K$_{2}$PtS$_{6}$H$_{6}$ (space group P$\bar{3}$, #147) by ML-r2SCAN+rVV10 (remark: without LO-TO splitting) -> maximum zone-center phonon frequency (no LO-TO splitting) 2907 cm^-1
C$_{2}$H$_{6}$N$_{4}$S (space group C2/c, #15) by ML-r2SCANh -> electronic part of the relative permittivity (ε$_{el}$) 2.87
HfCoRbS$_{3}$ (space group P2$_{1}$/m, #11), at 300 K by ML-r²SCAN -> isotopically pure κ$_{ph}$ 2.41 W/(m·K)
Mg$_{3}$As$_{2}$O$_{8}$ (space group P2$_{1}$/c, #14), (100) surface plane, from the bulk band edges by ML-HSE06 -> ionization energy 9.32 eV
Y$_{2}$Te$_{3}$ (space group Fddd, #70) by ML-r²SCAN (remark: without LO-TO splitting) -> maximum zone-center phonon frequency (no LO-TO splitting) 189 cm^-1
Ca in Ti at 550 K by ML-r²SCAN -> GB segregation free energy -0.33 eV
VNi2 (space group I41/amd) by ML-r²SCAN -> plasma frequency 3.43 eV
film of amorphous Hf$_{0.9}$Ho$_{0.1}$O$_{1.67}$N$_{0.19}$ on 3C-SiC by ML-r2SCAN with hybrid band edges (remark: a learned potential made the glass; this method failed a lab check; 4f levels left out) -> conduction band offset (CBO, Hf$_{0.9}$Ho$_{0.1}$O$_{1.67}$N$_{0.19}$ relative to 3C-SiC) 2.23 eV
NbLaNaKO$_{5}$ (space group P4/nmm, #129) by ML-HSE06 -> low-frequency dielectric constant 14.1
AgBiC$_{2}$O$_{6}$ (space group R$\bar{3}$, #148) by ML-HSE06 -> estimated band gap 4.36 eV
MgSb$_{2}$H$_{2}$F$_{14}$ (space group Pnma, #62) by ML-r²SCAN -> bulk modulus B$_{0}$ 19.4 GPa
TiAlLuBeO$_{6}$ (space group Pna2$_{1}$, #33), temperature: 300 by ML-r²SCAN -> mean κ$_{lat}$ at 300 K with no phonon–isotope scattering (r2SCAN phonon BTE) 6.5 W/(m·K)
Pt$_{3}$Y$_{4}$Si (space group Pmm2, #25), neutral platinum vacancy, Pt-rich by ML-r²SCAN -> ΔE$_{f}$ 2.62 eV
Nb3Ag2 (space group I4/mmm) by ML-r²SCAN -> plasma frequency 4.64 eV
TaCaO$_{2}$N (space group Pmc2$_{1}$, #26) by ML-HSE06 -> estimated band gap 2.79 eV
single-layer antimonene supported on CoSi$_{2}$(110) by ML-r2SCAN+rVV10 with HSE06 band edges (remark: this method failed a lab check) -> φ$_{Bn}$ 0.84 eV
Sr$_{2}$LiIO$_{6}$ (space group C2/m, #12) by ML-HSE06 -> electronic part of the relative permittivity (ε$_{el}$) 3.25
Sn$_{2}$Al$_{3}$Pt$_{8}$Ta$_{3}$ (space group Pm$\bar{3}$m, #221) by ML-r²SCAN -> rigidity modulus 43.6 GPa
Rb2YUP4 (space group P2/m) by ML-r2SCAN+rVV10 -> hole effective mass 1.01 m₀
ScGaBr4 (space group C2/m) by ML-r2SCAN+rVV10 -> m$_{e}$* 1.57 m₀
Si$_{0.71}$Zr$_{0.18}$Al$_{0.11}$O$_{x}$ glass by ML-r2SCAN+rVV10 (remark: a learned potential made the glass) -> elastic modulus (E) 71 GPa
amorphous Ge26As23Se32Te19 by an ML model of a learned potential -> mass density 4.63 g/cc
Ru (space group P6$_{3}$/mmc, #194), dilute-limit Hf incorporation by ML-r²SCAN -> solution energy E$_{sol}$ (elemental solute reference) -0.52 eV
ZrZn$_{2}$Cs$_{2}$Se$_{4}$S (space group C2/m, #12) by ML-r2SCAN+rVV10 -> bulk modulus B$_{0}$ 32.5 GPa
NiCdF$_{4}$ (space group P$\bar{6}$m2, #187) by ML-r2SCAN+U (remark: without LO-TO splitting) -> maximum zone-center phonon frequency (no LO-TO splitting) 493 cm^-1
P6/mmm HfB2(0001) on P212121 ZnO2H2(010) by ML-r2SCAN+rVV10 (remark: this method failed a lab check) -> ideal work of separation 3.07 J/m^2
AgP15 (space group P-1), S on P's site, in the growth that favours it most by ML-r2SCAN+rVV10 with HSE06 band edges (remark: further charges may be stable) -> midgap formation energy 0.68 eV
GaAl$_{3}$Mg$_{3}$La$_{6}$Se$_{16}$ (space group P1, #1) by ML-HSE06 -> estimated band gap 1.98 eV
W$_{2}$BiYO$_{9}$ (space group C2/c, #15) by ML-r²SCAN (remark: without LO-TO splitting) -> maximum zone-center phonon frequency (no LO-TO splitting) 946 cm^-1
Hf$_{0.39}$Nb$_{0.32}$Zn$_{0.29}$O$_{x}$ glass by ML-r²SCAN (remark: a learned potential made the glass) -> ε$_{s}$ 19.7
Cs$_{2}$GeCl$_{4}$ (space group P2$_{1}$2$_{1}$2, #18) by ML-HSE06 -> electronic part of the relative permittivity (ε$_{el}$) 2.85
Zn$_{3}$H$_{14}$C$_{10}$O$_{10}$ (space group P2$_{1}$, #4) by ML-r²SCAN -> mean κ$_{lat}$ at 300 K with no phonon–isotope scattering (r2SCAN phonon BTE) 1.16 W/(m·K)